Surrogate-model predictions

Al(111) coating on ZnGa₂O₄(001)
functional: surrogate r2SCAN+rVV10
remark: this method failed a lab check: a work of adhesion's change between two substrates
interface separation energy: 1.3 J/m²

rhombohedral Ni₃S₂(101̄1)/cubic PbTe(100) stack
functional: surrogate r2SCAN+rVV10
remark: this method failed a lab check: work of separation
work of separation per unit area: 0.6 J/m²

monoclinic TaTe₂(201̄)/cubic Ba₃SnO(111) stack
functional: surrogate r2SCAN+rVV10
work of separation per unit area: 1.5 J/m²

cubic PtAl(111)/cubic LiGa(111) stack
functional: surrogate r2SCAN+rVV10
work of separation per unit area: 2.4 J/m²

cubic K₂Te(110)/orthorhombic LaYO₃(100) stack
functional: surrogate r2SCAN+rVV10
work of separation per unit area: 0.9 J/m²

Fd-3m TiW(111) [bcc (111)] on Pm-3m NiAl(110)
functional: surrogate r2SCAN+rVV10
work of separation per unit area: 3.8 J/m²

trigonal SrMg₂Sb₂(0001)/cubic LiAlSi(110) stack
functional: surrogate r2SCAN+rVV10
work of separation per unit area: 0.9 J/m²

Im-3m Ta(100) on Fm-3m ThN(110)
functional: surrogate r2SCAN+rVV10
work of separation per unit area: 2.9 J/m²

orthorhombic Nb₃B₄(001)/orthorhombic Sr₂Ge(001) stack
functional: surrogate r2SCAN+rVV10
remark: this method failed a lab check: work of separation
work of separation per unit area: 1.9 J/m²

I4/mcm Ba3SiO5(001) on P42/nmc HfO2(001)
functional: surrogate r2SCAN+rVV10
work of separation per unit area: 1.4 J/m²

Pnnm InS(010) on R-3m KBiS2(10-14)
functional: surrogate r2SCAN+rVV10
work of separation per unit area: 0.9 J/m²

Fm-3m TiC(100) on Im-3m W(100)
functional: surrogate r2SCAN+rVV10
work of separation per unit area: 6.3 J/m²

cubic Pd(110)/rhombohedral TlErS₂(0001) stack
functional: surrogate r2SCAN+rVV10
remark: this method failed a lab check: work of separation
work of separation per unit area: 1.4 J/m²

hexagonal Sc₂O₂S(0001)/rhombohedral Ba₃P₂O₈(0001) stack
functional: surrogate r2SCAN+rVV10
work of separation per unit area: 0.4 J/m²

cubic VN(100)/hexagonal LiNbO₂(0001) stack
functional: surrogate r2SCAN+rVV10
remark: this method failed a lab check: work of separation
work of separation per unit area: 1 J/m²

tetragonal Tb₂O₂Te(101)/orthorhombic YCuS₂(001) stack
functional: surrogate r2SCAN+rVV10
work of separation per unit area: 0.9 J/m²